formula; space group; case; functional; remark; result
rhombohedral Al₉Ag₃As₂P₄Se₆; R3̄m, no. 166; -; ML-DFT-HSE06; -; predicted electronic band gap 1.70 eV
CsRbAs2S4; C2; -; ML-DFT-HSE06; -; predicted electronic band gap 2.71 eV
interface between Ti₃Cd and amorphous HfO₂; -; -; ML-DFT-r2SCAN; a learned potential made the glass; unrelaxed interfacial separation energy per unit area 2.94 J/m2
amorphous Ta–Sc–La–Si–O (13.7 at.% Ta, 13.3 at.% Sc, 5.5 at.% La, 1.7 at.% Si and 65.8 at.% O); -; -; ML-DFT-r2SCAN; a learned potential made the glass; E_form -3.28 eV/atom
monoclinic Y₈MgNiIr₆; C2/m, no. 12; -; ML-DFT-PBEsol; -; shear modulus of elasticity 41.0 GPa
cubic Sr₂ZrSnO₆; Fm3̄m, no. 225; -; ML-DFT-r2SCAN; -; effective mass of a hole (m*h) 1.84 m0
Ag(001) on LaPO4(010) (monazite structure); -; -; ML-r2SCAN+rVV10; this method failed a lab check; work of separation 0.51 J/m2
monoclinic Ta₂RuPt₆; C2/m, no. 12; -; ML-DFT-r2SCAN; -; ρ(300 K) 36.5 μΩ·cm
Im-3 IrP3(110) on I-42d CuGaS2(110); -; -; ML-r2SCAN+rVV10 with HSE06 band edges; -; ΔEv (IrP₃ relative to CuGaS₂) 1.42 eV
orthorhombic SrYAgSe₂S; Cmcm, no. 63; europium replacing strontium; ML-DD-RSH-CAM; further charges may be stable; (1+/0) level relative to the valence band maximum 0.55 eV
La₂Ni₃/AlGaN₂(0001̄) Schottky junction; -; -; ML-r2SCAN with HSE06 band edges; this method failed a lab check; n-type Schottky barrier 2.09 eV
BaSe₃(001) with an AlInN₂(010) [wurtzite (10-10)] overlayer, lattice match 2; -; -; ML-r2SCAN+rVV10 with HSE06 band edges; -; ΔEv (AlInN₂ relative to BaSe₃) -0.54 eV
rhombohedral Ho₆Pb₃Se₂S₁₀; R3̄c, no. 167; 300 K; ML-DFT-r2SCAN; -; isotope-pure lattice thermal conductivity (LTC) 1.02 W/(m K)
monoclinic Ca₂AlRhO₆; P2₁/c, no. 14; neutral oxygen monovacancy, oxygen chemical potential at its upper limit; ML-DFT-r2SCAN; -; E_form 2.27 eV
CdZnTe₂(100) [zincblende (110)] contacted by Bi₄Se₃(0001); -; -; ML-r2SCAN+rVV10 with HSE06 band edges; this method failed a lab check; n-type Schottky barrier 0.83 eV
triclinic C₁₅H₁₅FN₄O₄; P1̄, no. 2; -; ML-r2SCAN+rVV10; -; predicted electronic band gap 2.63 eV